Machine-learning estimates, not calculations

Cu(111) on top of α-MoB-type MoB(110) was studied in estimated r²SCAN+rVV10 (remark: this method has passed no lab check, and failed one on pairs that react), where its work of separation equals 3.48 J/m².
a Cu6Sn5(110)/NbGe2(0001) junction was studied in estimated r²SCAN+rVV10, where its work of separation equals 2.33 J/m².
Within estimated r²SCAN+rVV10, a TbAs(100)/Sb2Se3(101) junction (remark: this method failed a lab check: work of separation) is found to have a work of separation of 0.5 J/m².
Within estimated r²SCAN+rVV10, a Ca2Ge(100)/AlF3(10-11) junction is found to have a work of separation of 1.14 J/m².
Within estimated r²SCAN+rVV10, a BaBr2(100)/YN(100) junction is found to have a work of separation of 0.35 J/m².
an AlB2(0001)/PtS(112) junction was studied in estimated r²SCAN+rVV10 (remark: this method failed a lab check: work of separation), where its work of separation equals 2.57 J/m².
a LaRu2(100)/ScS(100) junction was studied in estimated r²SCAN+rVV10, where its work of separation equals 1.88 J/m².
Within estimated r²SCAN+rVV10, a NiAl(110)/CaIn2P2(0001) junction (remark: this method failed a lab check: work of separation) is found to have a work of separation of 2.05 J/m².
Within estimated r²SCAN+rVV10, a Nb3Pt(100)/LaRh(010) junction is found to have a work of separation of 2.82 J/m².
Within estimated r²SCAN+rVV10, a PdCoO2(01-12)/LaZn(100) junction is found to have a work of separation of 3.28 J/m².
a Sr2NBr(10-14)/InS(010) junction was studied in estimated r²SCAN+rVV10, where its work of separation equals 1.08 J/m².
Within estimated r²SCAN+rVV10, a CsAu(110)/B6P(10-11) junction is found to have a work of separation of 1.21 J/m².
a CaMg2N2(10-11)/tetragonal GeO2(110) junction was studied in estimated r²SCAN+rVV10, where its work of separation equals 1.01 J/m².
Within estimated r²SCAN+rVV10, a Ti3B4(001)/LiRhO2(0001) junction (remark: this method failed a lab check: work of separation) is found to have a work of separation of 1.61 J/m².
Within estimated r²SCAN+rVV10, P42/nmc Nb4O5(100) on Fddd Ag2SeO4(011) (remark: this method failed a lab check: work of separation) is found to have a work of separation of 2.17 J/m².
Within estimated r²SCAN+rVV10, I4/mcm Ta2Si(112) on Pm-3m BaNbO3(111) is found to have a work of separation of 3.11 J/m².
P213 PtAl(100) on P-421c Pd4Se(100) was studied in estimated r²SCAN+rVV10, where its work of separation equals 3.33 J/m².
a Cs(111)/TaNi3(100) junction was studied in estimated r²SCAN+rVV10, where its work of separation equals 0.99 J/m².
Within estimated r²SCAN+rVV10, a HfN(100)/NaH(100) junction (remark: this method failed a lab check: work of separation) is found to have a work of separation of 0.62 J/m².
Fd-3m Si(111) on R-3m RbLaO2(0001) was studied in estimated r²SCAN+rVV10, where its work of separation equals 0.5 J/m².
Within estimated r²SCAN+rVV10, a GdTaO4(001)/CaZnF4(001) junction is found to have a work of separation of 1.72 J/m².
Within estimated r²SCAN+rVV10, a LaZn(100)/GaSb(100) junction (remark: this method failed a lab check: work of separation) is found to have a work of separation of 2.11 J/m².
a Ga2AsP(001) [zincblende (100)]/SrHfO3(101) junction was studied in estimated r²SCAN+rVV10, where its work of separation equals 1.53 J/m².
Within estimated r²SCAN+rVV10, a Ti6Ge5(010)/Nb3Au(100) junction is found to have a work of separation of 3.48 J/m².